# Learned estimates of DFT results for possibly hypothetical materials

[ML-r2SCAN] tetragonal Li₇Hf₂Mg₂NbO₁₂ in P4̄m2, no. 115: electron DOS mass m_de = 1.89 m₀